| formula | method | remark | result |
|---|---|---|---|
| tetragonal Hf$_3$Si$_2$(110)/orthorhombic TiP$_2$S$_6$(100) interface | ML-r²SCAN+rVV10 | - | shortest distance across the interface 2.32 Å |
| amorphous Ta$_{0.6}$Ga$_{0.4}$O$_{2.1}$ | ML-r²SCAN with HSE06's shift | a learned potential made the glass; this method failed a lab check | refractive index n at λ = 633 nm 1.983 |